{"formula": "Ti-Pd-Zn compound Ti5Pd6Zn", "sg": "Immm", "xc": "ML-r²SCAN", "reflectance (650 nm) [%]": 55.9}
{"formula": "Zr3RhCu2Zn3", "sg": "P-62m", "xc": "ML-r²SCAN", "reflectance (650 nm) [%]": 52.1}
{"formula": "Mg7Zn4Sn2Pt", "sg": "R-3", "xc": "ML-r²SCAN", "reflectance (650 nm) [%]": 72.2}
{"formula": "Sr-In-Ga compound Sr6In5Ga", "sg": "Cmmm", "xc": "ML-r²SCAN", "reflectance (650 nm) [%]": 66.9}
{"formula": "Ca12Ti2Ga4Ag3Ge3Pt6", "sg": "Immm", "xc": "ML-r²SCAN", "reflectance (650 nm) [%]": 53.2}
{"formula": "dysprosium rhodium silicide Dy3Rh7Si4", "sg": "C2/m", "xc": "ML-r²SCAN", "reflectance (650 nm) [%]": 55.8}
{"formula": "Ag-Au-Sn compound AgAu3Sn2", "sg": "Immm", "xc": "ML-r²SCAN", "reflectance (650 nm) [%]": 77.6}
{"formula": "Ca-Mg-Sc-Ga compound Ca2MgScGa", "sg": "P6/mmm", "xc": "ML-r²SCAN", "reflectance (650 nm) [%]": 61.1}